Ga2Te5 (space group I4/m), tellurium-site nitrogen, at the allowed chemical potentials that minimize its formation energy by ML-r2SCAN+rVV10 with HSE06 band edges (remark: further charges may be stable) -> defect formation energy E^f for a mid-gap Fermi level 2.62 eV
MgSnO3 (space group R-3), V on Sn's site by an ML model of the study of a defect (r2SCAN, against HSE06's band edges) (remark: further charges may be stable) -> E_f(defect) at EF = (EV + EC)/2 for the most favorable chemical potentials -0.01 eV
amorphous hafnium silicon zirconium oxynitride (Si/(Hf+Si+Zr) = 0.26, Zr/(Hf+Si+Zr) = 0.07, N/(N+O) = 0.5) by ML-r2SCAN+rVV10 (remark: a learned potential made the glass) -> elastic modulus (E) 157 GPa
amorphous Al46Y33Si21 oxide by ML-r2SCAN (remark: a learned potential made the glass) -> DC dielectric constant 10.5
Zr2TiFe11Ni22Au12 (space group Amm2) by ML-r2SCAN -> formation energy from the elements -0.09 eV per atom
amorphous In18Sb9Se73 by ML-r2SCAN+rVV10 (remark: a learned potential made the glass) -> ρ 5.09 g/cm3
In/InP(001) Schottky contact by ML-r2SCAN -> interfacial energy γ 0.37 J/m2
PtPdNiCaO6 (space group P-1) by ML-r2SCAN+U and HSE06 -> clamped-ion dielectric permittivity ε(∞) 6.40
(110)-oriented Pd2Rh surface (space group Immm) by ML-r2SCAN+rVV10 -> WF 5.18 eV
P63/mmc NiSb(10-10) on Cmcm ZrGe2(010) by ML-r2SCAN+rVV10 (remark: this method failed a lab check) -> W_sep 1.91 J/m2
V3Pt/ZnO(000-1) Schottky contact by ML-r2SCAN -> interfacial energy γ -0.78 J/m2
(10-1)-oriented ZnAu8Ge2 surface (space group C2/m) by ML-r2SCAN -> WF 4.74 eV
ScAl7N8 (space group Cm), N vacancy by ML-DD-RSH-CAM (remark: further charges may be stable) -> acceptor ionization energy (0/1-) 5.01 eV
(001)-oriented In2TiCu surface (space group P4/mmm) by ML-r2SCAN+rVV10 -> surface energy γ 1.58 J/m2
amorphous silicon yttrium oxynitride (Y/(Si+Y) = 0.18, N/(N+O) = 0.26) by ML-r2SCAN (remark: a learned potential made the glass) -> DC dielectric constant 7.5
Y2Sc2Si2N (space group I4/mmm), (105) surface by ML-PBEsol -> surface energy γ 1.48 J/m2
monolayer BiOI on Ir(100) by ML-r2SCAN+rVV10 with HSE06 band edges (remark: this method failed a lab check) -> n-SBH -0.34 eV
Cu2AgSbS4 (space group Pmn2_1), neutral silver monovacancy, under silver-rich conditions by ML-r2SCAN -> ΔEf 0.50 eV
Nb2O5(111) (B-type pentoxide structure)–CuAu(101) interface by ML-r2SCAN+rVV10 (remark: this method failed a lab check) -> W_sep 0.73 J/m2
BaTi0.5Zr0.5O3/Ba0.5Ca0.5Hf0.5Ti0.5O3 heterojunction on SrTiO3(001) by an ML model of a dielectric-dependent hybrid+SOC (remark: this method failed a lab check) -> conduction band offset (second layer relative to the first layer) 0.20 eV
InCuMg (space group F-43m), In–Cu exchange defect, charge: 0 by ML-r2SCAN -> total energy change on exchanging the positions of two nearby atoms 1.05 eV
Fe2Zr2Ba3NaO12 (space group P-4m2) by ML-r2SCAN -> estimated energy band gap 0.00 eV
Mn2Si5 (space group P4/mbm), (201) surface by ML-r2SCAN -> WF 4.62 eV
Hf (space group P6/mmm), dilute solid solution of ruthenium by ML-r2SCAN -> solution energy E_sol (elemental solute reference) 0.36 eV
C40 NbGe2(0001)/cubic CuCl(110) Schottky contact by ML-r2SCAN+rVV10 with HSE06 band edges (remark: this method failed a lab check) -> n-SBH 1.35 eV
amorphous Ti0.42W0.35Al0.13La0.1O2.23 by ML-r2SCAN with HSE06's shift (remark: a learned potential made the glass; this method failed a lab check) -> estimated band gap energy by the Tauc method 4.12 eV
TiSe2O6 (space group P2_1/c), titanium-site erbium by ML-r2SCAN with HSE06 band edges (remark: further charges may be stable; 4f levels left out) -> E(1+/0) - E_VBM 0.66 eV
amorphous Ta54Ca46 oxide by ML-r2SCAN (remark: a learned potential made the glass) -> DC dielectric constant 15.5
OsAs2Se (space group P2_1/c) by ML-HSE06+SOC -> hole effective mass mh* 0.41 m0
Cr7AcGe3O19 (space group P2_12_12_1) by ML-r2SCAN+U -> formation energy from the elements -2.36 eV per atom
YIr2/β-Ga2O3(001) Schottky contact by ML-r2SCAN -> interfacial energy γ -0.93 J/m2
RbSnP (space group P63mc), (10-10) surface by ML-r2SCAN+rVV10 -> surface energy γ 0.55 J/m2